Pd5Co6In [Immm, No. 71] / ML-r2SCAN / elastic constant C66: 94.1 GPa
Pr5Co2B6 [R-3m, No. 166] / ML-r2SCAN / imaginary part of the interband dielectric function at 0.75 eV: 25.9
AcCo3O6 [C2/m, No. 12] / ML-r2SCAN+rVV10 shifted to the HSE06 gap / 589 nm birefringence: 0.138
La3YZr4O14 [R-3m, No. 166] / ML-r2SCAN shifted to the HSE06 gap / long-wavelength refractive index: 2.02
Zr3Rh2Ir [Cmmm, No. 65] / ML-r2SCAN / density: 10.5 g cm⁻³
Mg40Cu8B5Rh12 [Fd-3m, No. 227] / ML-r2SCAN / reflection dip wavelength λ_dip: 557 nm
Ag2BiAlSe4 [Pmn21, No. 31] / ML-r2SCAN+rVV10 / vib. free energy (600 K): -221 meV/atom
V5Si3Sn2Rh5 [P21, No. 4] / ML-r2SCAN / mean-field critical temperature: 471 K